Estimated by a model fitted to DFT

When BaMg₂Sb₂(10-11) on erbium oxyselenide (01-11) is calculated with ML-predicted r²SCAN+rVV10, the work of separation is 0.66 J/m².

We ran ML-predicted r²SCAN+rVV10 on α-W(111) on TiTc(111) and found that its work of separation is 8.31 J/m².

When tantalum disulfide (0001) on Y₅Ge₃(0001) is calculated with ML-predicted r²SCAN+rVV10, the work of separation is 2.43 J/m².

We ran ML-predicted r²SCAN+rVV10 on A15 tungsten(111) on hafnium ditelluride (0001) and found that its work of separation is 2.06 J/m².

When Pnnm Ti2Se(110) on P63/mmc MoTe2(0001) is calculated with ML-predicted r²SCAN+rVV10 (remark: this method failed a lab check: work of separation), the work of separation is 1.34 J/m².

When I4/mmm In(001) on R3m KBrO3(11-20) is calculated with ML-predicted r²SCAN+rVV10 (remark: this method failed a lab check: work of separation), the work of separation is 0.42 J/m².

We ran ML-predicted r²SCAN+rVV10 on palladium diarsenide (110) on SmRh(110) and found that its work of separation is 2.72 J/m².

When LaCd(110) on tungsten mononitride (10-12) is calculated with ML-predicted r²SCAN+rVV10, the work of separation is 2.99 J/m².

When yttrium sesquicarbide (100) on scandium antimonide (100) is calculated with ML-predicted r²SCAN+rVV10, the work of separation is 1.55 J/m².

We ran ML-predicted r²SCAN+rVV10 on tantalum digermanide (10-11) on iron platinum (100) and found that its work of separation is 3.87 J/m².

We ran ML-predicted r²SCAN+rVV10 on erbium(0001) on La₂BiO₂(103) and found that its work of separation is 2 J/m².

We ran ML-predicted r²SCAN+rVV10 on P6/mmm HfB2(11-20) on P6/mmm LaCu2(10-11) and found that its work of separation is 3.27 J/m².

When niobium phosphide (103) on vanadium(100) is calculated with ML-predicted r²SCAN+rVV10, the work of separation is 4.29 J/m².

When Pt₂B(0001) on gallium arsenide (111)A is calculated with ML-predicted r²SCAN+rVV10 (remark: this method failed a lab check: work of separation), the work of separation is 2.11 J/m².

When SmRh(100) on monoclinic HZO(001) [ferroelectric hafnia (100)] is calculated with ML-predicted r²SCAN+rVV10 (remark: this method failed a lab check: work of separation), the work of separation is 2.49 J/m².

When Be(0001) on N-ended TaN(10−12) (tungsten carbide structure) is calculated with ML-predicted r²SCAN+rVV10 (remark: this method has passed no lab check, and failed one on pairs that react), the work of separation is 2.92 J/m².

We ran ML-predicted r²SCAN+rVV10 on trinickel silicide (100) on bismuth metasilicate (100) (remark: this method failed a lab check: work of separation) and found that its work of separation is 2.08 J/m².

We ran ML-predicted r²SCAN+rVV10 on molybdenum disilicide (001) on silicon(111) (remark: this method failed a lab check: work of separation) and found that its work of separation is 2.72 J/m².

We ran ML-predicted r²SCAN+rVV10 on Sc₅Si₃(10-10) on potassium niobate (010) (remark: this method failed a lab check: work of separation) and found that its work of separation is 2.34 J/m².

When cesium azide (110) on lithium telluride (111) is calculated with ML-predicted r²SCAN+rVV10, the work of separation is 0.28 J/m².

We ran ML-predicted r²SCAN+rVV10 on P63/mmc AuSn(10-11) on Fm-3m Mg2Sn(111) (remark: this method failed a lab check: work of separation) and found that its work of separation is 1.37 J/m².

When AgMg(110)/Ti-terminated 312 MAX-structured titanium silicon carbide (0001) is calculated with ML-predicted r²SCAN+rVV10 (remark: this method has passed no lab check, and failed one on pairs that react), the work of separation is 3.04 J/m².

When hafnium diboride (0001) on yttrium monosilicide (111) is calculated with ML-predicted r²SCAN+rVV10, the work of separation is 3.25 J/m².

When copper(111)/rock salt-structured scandium nitride (001) is calculated with ML-predicted r²SCAN+rVV10 (remark: this method failed its lab check), the work of separation is 1.56 J/m².

When vanadium aluminum carbide (10-10) on barium sulfide (100) is calculated with ML-predicted r²SCAN+rVV10 (remark: this method failed a lab check: work of separation), the work of separation is 0.76 J/m².

When palladium(100) on La₂BiO₂(103) is calculated with ML-predicted r²SCAN+rVV10, the work of separation is 2.31 J/m².

When Fm-3m Ag(110) on I-42d AgGaS2(103) is calculated with ML-predicted r²SCAN+rVV10 (remark: this method failed a lab check: work of separation), the work of separation is 1.08 J/m².

We ran ML-predicted r²SCAN+rVV10 on Bi₂TeO₅(100) on potassium tantalate (100) and found that its work of separation is 0.39 J/m².

We ran ML-predicted r²SCAN+rVV10 on Ir₂Si(001) on NbRh₃(111) and found that its work of separation is 4.37 J/m².

We ran ML-predicted r²SCAN+rVV10 on zirconium pentatelluride (010) on lanthanum oxysulfide (0001) (remark: this method failed a lab check: work of separation) and found that its work of separation is 0.31 J/m².

We ran ML-predicted r²SCAN+rVV10 on dinickel germanide (001) on thorium(111) and found that its work of separation is 3.87 J/m².

When neodymium monoselenide (100) on hexagonal niobium nitride (10-10) is calculated with ML-predicted r²SCAN+rVV10, the work of separation is 2.09 J/m².